Calculated results with some random noise added

formula & space group & case & theory & remark & transition level (2-/4-) above E$_v$ [eV] \\
\hline
quartz (SiO$_2$) & P3$_2$21 & nearest-neighbor $\mathrm{V_{Si}}$–$\mathrm{Ge_{Si}}$ pair & approximate hybrid DFT (HSE06) & Ge_Si–v_Si(-2) can rearrange into a lower defect; Ge_Si–v_Si(-2) may not be converged; Ge_Si–v_Si(-4) has rearranged away from the named sites; Ge_Si–v_Si(-4) may not be converged; Ge_Si–v_Si can rearrange into a lower defect & 5.21 \\